Estimates for ideal, clean interfaces

Crystal & Theory & Remark & Ideal work of separation [J m⁻²] \\
\hline
PbFCl-type BaHBr(001) grown on ferroelectric orthorhombic HfO2(100) & ML-predicted r²SCAN+rVV10 & - & 0.35 \\
rhombohedral Al2O3(0001) grown on tetragonal InGaAs2(100) [zincblende (110)] & ML-predicted r²SCAN+rVV10 & - & 0.82 \\
rhombohedral AgScO2(0001) grown on cubic ZnS(110) & ML-predicted r²SCAN+rVV10 & - & 0.9 \\
film of Fe(110) on V-terminated V3Si(111) & ML-predicted r²SCAN+rVV10 & this method has passed no lab check, and failed one on pairs that react & 4.95 \\
orthorhombic Co2Si(100) grown on orthorhombic Nb5B6(010) & ML-predicted r²SCAN+rVV10 & - & 5.95 \\
orthorhombic SrHfO3(101) grown on cubic Ge(100) & ML-predicted r²SCAN+rVV10 & - & 1.12 \\
rhombohedral Pt3Te4(0001) grown on hexagonal PtSn(10-10) & ML-predicted r²SCAN+rVV10 & - & 0.74 \\
orthorhombic Si2N2O(110) grown on monoclinic ScNbO4(110) & ML-predicted r²SCAN+rVV10 & - & 2.08 \\
P-3m1 CaMg2Bi2(10-11) on Pnna BiTaO4(010) & ML-predicted r²SCAN+rVV10 & - & 0.74 \\
double perovskite Ca3WO6(010) grown on orthorhombic LaScO3(001) & ML-predicted r²SCAN+rVV10 & - & 2.62 \\
cubic PbSe(100) grown on orthorhombic ThS2(001) & ML-predicted r²SCAN+rVV10 & - & 0.69 \\
film of Re(0001) on ZnF2(110) & ML-predicted r²SCAN+rVV10 & this method failed a lab check: a work of adhesion's change between two substrates & 0.84 \\
hexagonal Re(0001) grown on orthorhombic Si2CN4(100) & ML-predicted r²SCAN+rVV10 & this method failed a lab check: work of separation & 2.17 \\
hexagonal Ho(0001) grown on CsCl-type NdZn(110) & ML-predicted r²SCAN+rVV10 & - & 2.42 \\
film of Na(110) on NiSi2(111) & ML-predicted r²SCAN+rVV10 & this method has passed no lab check, and failed one on pairs that react & 1.46 \\
cubic BaMoO3(111) grown on orthorhombic InGaN2(010) [wurtzite (10-10)] & ML-predicted r²SCAN+rVV10 & this method failed a lab check: work of separation & 2.71 \\
Fm-3m Ag(111) on P63/mmc Mg(0001) & ML-predicted r²SCAN+rVV10 & - & 1.79 \\
SiO2(001) (I-42d) grown on orthorhombic Sr3GeO(010) & ML-predicted r²SCAN+rVV10 & - & 3.34 \\
cubic TiW(111) [bcc (111)] grown on tetragonal TiGa3(001) & ML-predicted r²SCAN+rVV10 & - & 3.72 \\
film of Au(111) on BaO(110) & ML-predicted r²SCAN+rVV10 & this method failed a lab check: a work of adhesion's change between two substrates & 0.85 \\
P6/mmm LaZn5(0001) on P42/mnm TiO2(101) & ML-predicted r²SCAN+rVV10 & this method failed a lab check: work of separation & 1.55 \\
hexagonal BN(0001) grown on tetragonal PrOBr(001) & ML-predicted r²SCAN+rVV10 & - & 0.26 \\
tetragonal WSi2(110) grown on hexagonal HfB2(10-11) & ML-predicted r²SCAN+rVV10 & - & 3.92 \\
hexagonal Mg(0001) grown on rhombohedral KLaTe2(11-20) & ML-predicted r²SCAN+rVV10 & this method failed a lab check: work of separation & 0.54 \\